Estimates for ideal, clean interfaces

Pnnm RuP2(010) on I4/mmm Ca2ZnN2(001) / estimated r²SCAN+rVV10 / work of separation: 0.84 J/m²
Bi(0001)/Al2O3(11−20) (corundum structure) stack / estimated r²SCAN+rVV10 (remark: this method failed a lab check: a work of adhesion's change between two substrates) / work of separation: 0.37 J/m²